Values estimated by a neural network for possibly hypothetical materials (not first-principles results)

## amorphous arsenic-antimony-sulfur (17 at.% As, 41 at.% Sb and 42 at.% S)
ML-r2SCAN+rVV10 results
remark: a learned potential made the glass
formation energy relative to the pure elements: -0.08 eV per atom

## Sc4Fe2Cu2Si16Ni7 [P2]
ML-r2SCAN results
compression modulus: 152 GPa

## amorphous Hf₀.₈Ti₀.₂O₁.₇₁N₀.₁₉–GaN interface
ML-r2SCAN with hybrid band edges results
remark: a learned potential made the glass; this method failed a lab check
conduction band offset (Hf₀.₈Ti₀.₂O₁.₇₁N₀.₁₉ minus GaN): 1.13 eV

## La₄Zr₆AlP₂S₄ [P1̄]
ML-r2SCAN results
estimated electronic band gap: 0.00 eV

## PdHf₂S₄ [C2/m]
ML-r2SCAN and r2SCAN+rVV10 results
optical permittivity ε_opt: 10.5

## NaAcP₂S₆ [P1̄]
ML-r2SCAN+rVV10 results
isotropic average of the lattice thermal conductivity tensor at 300 K without isotopic disorder (phonon Boltzmann equation, r2SCAN meta-GGA): 0.87 W/(m·K)

## MnNiPd₂ [I4̄m2]
ML-r2SCAN results
plasma frequency: 4.47 eV

## GaMoSbO₆ [P4₂nm], Cr substituting for Ga
ML-PBE0 results
remark: further charges may be stable
E(0/+) - E_VBM: 0.44 eV

## MgZrZnGa₃Al₁₀ [P4mm]
ML-r2SCAN results
electron-phonon resistivity at 300 K: 10.9 μΩ·cm

## Li₂CaF₄ (110) surface [P4₁22]
ML-r2SCAN+rVV10 results
ionization potential (IP): 7.95 eV

## ML phosphorene in contact with 1T-TaS₂
ML-r2SCAN+rVV10 results
rigid work of separation: 0.31 J/m²

## CaCoCr4As2 [R-3m]
ML-r2SCAN results
estimated electronic band gap: 0.00 eV

## Rb₂NbBr₄F₂ [C2/m]
ML-r2SCAN+rVV10 results
estimated electronic band gap: 1.37 eV

## Sr2NiRh [Amm2]
ML-r2SCAN results
plasma frequency: 2.81 eV

## LaMg₂GaO₅ [Pmc2₁], neutral vacancy on the La sublattice, La-rich
ML-r2SCAN results
E_f: 13.10 eV

## Pd₈GeSb₂ [C2/m]
ML-r2SCAN results
plasma frequency: 4.45 eV